Estimated by a model fitted to DFT

We ran ML-estimated HSE06 on the Ta_Hf-Mo_Hf associate in HfO2 (space group Pca21, No. 29) (remark: shallow levels aren't counted) and found that its transition level above valence band (-7/-8) is 5.92 eV.
We ran ML-predicted HSE06 on the Na_i-Li_i associate in 4H-SiC (space group P63mc, No. 186) (remark: shallow levels aren't counted) and found that its transition level above valence band (+2/0) is 2.48 eV.
When the H_i-In_Zr associate in monoclinic ZrO2 (space group P21/c, No. 14) is calculated with surrogate HSE06 (remark: shallow levels aren't counted), the transition level above valence band (0/-2) is 4.27 eV.
We ran surrogate HSE06 on the Na_i-Mg_Si associate in low quartz (SiO2) (remark: shallow levels aren't counted) and found that its transition level above valence band (+2/+1) is 0.28 eV.